Surrogate-model predictions for known or invented materials (not first-principles results).

ML-r²SCAN+rVV10 run on ordered Cs1.5Na0.5S [P2_1/m] finished: bulk modulus = 18.1 GPa
ML-hybrid DFT (HSE06) run on C4H14F6N2O6Si2U2 [P2_1/c] finished: estimated band gap = 3.68 eV
ML-DFT (r2SCAN) run on amorphous SiO2/HfO2 gate stack with 75% Gd–25% Ba oxide dipole layer (remark: a learned potential made the glass; this method failed a lab check; the HfO2 is largely crystalline) finished: threshold shift = -0.748 V
ML-r²SCAN+rVV10 with HSE06 band edges run on Mg2Sn(111) (Fm-3m)/Ar(100) (Fm-3m) finished: valence offset (film less substrate) = 7.04 eV
ML-r²SCAN+rVV10 with HSE06 band edges run on Fm-3m Cu(100) on I-4 ZnAl2Se4(001) (remark: this method failed a lab check) finished: electron barrier = 1.50 eV
ML-DFT (r2SCAN) run on Si-N-B-H glass (26 at.% N, 24 at.% B and 19 at.% H, balance Si, 1.552 g/cc) (remark: a learned potential made the glass) finished: static dielectric constant = 6.22
ML-r²SCAN+rVV10 run on As0.34Se0.35S0.31 glass (remark: a learned potential made the glass) finished: formation energy = -0.02 eV/atom
ML-r²SCAN+rVV10 run on Hf(0001) on a NiGe(011) substrate (remark: this method failed a lab check) finished: work of separation = 3.59 J/m²
ML-hybrid DFT (HSE06) run on SmOCl [R-3m], O-site vacancy (remark: further charges may be stable; 4f levels left out) finished: transition level above valence band (0/-1) = 5.52 eV
ML-r²SCAN+U run on AlCr5O9 [P-3] finished: shear modulus = 121 GPa
ML-r²SCAN+D4 run on Li4ScPu3Se8 [R-3m], (01-15) surface finished: ionization potential = 4.36 eV
ML-r²SCAN+rVV10 with HSE06 band edges run on Fm-3m NaI(110) on R-3m KNdS2(0001), fit 3 (remark: 4f levels left out) finished: valence offset (film less substrate) = -1.37 eV
ML-DFT (r2SCAN) run on Sn dissolved in Cu at 700 K finished: free energy of segregation to grain boundaries = -0.61 eV
ML-r²SCAN+rVV10 run on Cs2PtC2(10-10) (P-3m1) deposited on NbFeSb(110) (F-43m) (remark: this method failed a lab check) finished: work of separation = 0.51 J/m²
ML-HSE06 with spin–orbit coupling run on ZnxCd1−xSe (x = 0.5)/InxGa1−xSb (x = 0.375) grown on GaSb(001) (remark: this method failed a lab check) finished: electron barrier from the first layer into the second = 0.30 eV
ML-DFT (r2SCAN) run on HfV on an amorphous HfSiO4 substrate (remark: a learned potential made the glass; this method failed a lab check) finished: effective work function = 3.94 eV